Calculated results with some random noise added

crystal; symmetry; system; theory; remark; result
monoclinic ZrO2; -; N_O substitution beside La in place of one Zr atom; approximate HSE06; "the host may rearrange around La_Zr–N_O(+6); La_Zr–N_O(+6) may not be converged; the host may rearrange around La_Zr–N_O(+5); La_Zr–N_O(+5) may not be converged"; +6/+5 thermodynamic level (from VBM) 0.42 eV
GeO2; P42/mnm; Pd(i) in the 0 charge state, rutile; approximate HSE06; -; diffusion barrier (along [0 0 1]) 0.21 eV
GaN; -; mobile interstitial K with charge +1, wurtzite; approximate HSE06; -; hopping barrier for long-range diffusion (within the (0 0 1) plane) 0.72 eV
polar orthorhombic HfO2; -; Sc at a site normally held by Hf directly beside the Mg_Hf substitutional defect; approximate HSE06; the host may rearrange around Mg_Hf(0); fixed-charge binding energy for Mg_Hf(0) + Sc_Hf(-1) → Mg_Hf–Sc_Hf(-1) 1.01 eV
Hf0.5Zr0.5O2 in hafnia's polar orthorhombic form, with Hf and Zr in alternate (001) planes; -; Si on Hf's site next to interstitial H; approximate HSE06; some electrons of Si_Hf(-2) may be the host's own; complex binding energy with E_F at the conduction band's bottom 0.12 eV
diamond cubic Si; Fd-3m; Ni interstitial beside Al substituting for Si; approximate HSE06; -; binding energy (positive if they attract) (Fermi level at the valence band's top) 0.82 eV
4H-SiC; -; 1NN complex of a single Al atom replacing Si with the Al_Si substitutional defect; approximate HSE06; -; neutral binding energy 0.05 eV
fluorite CaF2; -; vacancy of F next to interstitial H; approximate HSE06; the atom fills the vacancy; ε(+2/0) referenced to the valence band edge 4.77 eV
zinc-blende GaAs; -; nearest-neighbor pair of an extra, interstitial hydrogen atom and nitrogen substituting for arsenic; approximate HSE06; the host may rearrange around N_As–H_i(-1); (0/-1) level measured from the valence band maximum 1.46 eV
wurtzite ZnO; P63mc; first-neighbour pair formed by the Li_Zn substitutional defect and the Li_Zn substitutional defect; approximate HSE06; -; 0/-1 charge-state transition energy above the VBM 0.2 eV
SiGe, ordered as zinc blende (the real alloy is random); -; C occupying one Si site as a nearest neighbour of C at a site normally held by Si; approximate HSE06; "C_Si–C_Si can rearrange into a lower defect; C_Si(0) can rearrange into a lower defect"; energy released by the reaction C_Si(0) + C_Si(0) → C_Si–C_Si(0) 0.2 eV
anatase TiO2; -; Al on Ti's site next to interstitial H; approximate HSE06; -; binding energy with pair and constituents neutral 2.73 eV
wurtzite BeO; -; Li_Be-H_i pair; approximate HSE06; -; transition level above valence band (+1/0) -0.11 eV
hexagonal BN; -; 1NN complex of the C-on-N substitution with Be occupying one B site; approximate HSE06; -; (+1/0) level measured from the valence band maximum 0.11 eV
wurtzite AlN; P63mc; single Zr atom replacing Al paired with a single Ge atom replacing Al at nearest-neighbour distance; approximate HSE06; -; thermodynamic charge transition level (+2/0) from the valence band 3.63 eV
diamond-cubic Ge; Fd-3m; N atom occupying a Ge site next to Si replacing a Ge atom; approximate HSE06; -; transition level above valence band (0/-1) 0.94 eV
Al2O3; -; +1 state of Li interstitial, corundum; approximate HSE06; -; migration barrier (within the (0 0 1) plane) 2.06 eV
hafnon, HfSiO4; -; La_Hf-V_O pair; approximate HSE06; -; complex binding energy for total charge +1 0.97 eV
bixbyite Y2O3; -; F_O with a neighbouring V_O in charge state +1; approximate r2SCAN; -; kinetic barrier to long-range diffusion (in all three dimensions) 1.47 eV
AlAs; -; Br_int [-1], zinc-blende; approximate r2SCAN; -; migration enthalpy (in all three dimensions) 0.7 eV
monoclinic Ga2O3; -; O atom at an interstitial site; approximate HSE06; -; +1/0 ionization level above the VBM 1.78 eV
A-La2O3; -; C_La substitution; approximate HSE06; "a lower state of C_La(+2) may be missing; C_La can rearrange into a lower defect"; thermodynamic +2/+1 level above the valence band 0.42 eV
SnO2; -; In on Sn moving with a neighbouring V_Sn in charge state -5, rutile; approximate r2SCAN; "r2SCAN's barrier changed by -0.46 eV from the smaller supercell to the larger, so it may not be converged in the cell's size; The guest and the vacancy have formal charges of one sign, so they may repel, and be kept together only by the definition"; hopping barrier for long-range diffusion (in all three dimensions) 1.95 eV
C; Fd-3m; H atom at an interstitial site beside substitutional B on the C sublattice; approximate HSE06; -; transition level for 0/-1 relative to the VBM 4.69 eV